Surrogate-model predictions

* InGaZnO4 (P2/m), Ge on Ga's site next to Ta on In's site, an ordered alloy: ML-HSE06 binding energy (positive if they attract) (Ge_Ga(+1) + Ta_In(+2) → Ge_Ga–Ta_In(+3)) -0.5 eV
* α-Al2O3 (R-3c), interstitial Cu next to interstitial Mn: surrogate HSE06 binding energy (positive if they attract) (Cu_i(+2) + Mn_i(+2) → Cu_i–Mn_i(+4)) -0.93 eV
* Ge, P_Ge-Mg_Ge: estimated HSE06 binding energy (positive if they attract) (Mg_Ge(-2) + P_Ge(+1) → Mg_Ge–P_Ge(-1)) 1.09 eV
* monoclinic ZrO2, interstitial Cu diffusion, net charge 0: ML-estimated r2SCAN migration barrier 1.87 eV